# ML estimates for possibly hypothetical materials (not simulated directly)

ErAu2 on H-terminated diamond(111)
functional: ML-r2SCAN
γ_int: -0.1 J/m^2

tugarinovite-structured MoO2(−101)–Be(0001) interface
functional: ML-r²SCAN+rVV10
remark: this method failed a lab check
work of interfacial separation per unit area: 1.8 J/m^2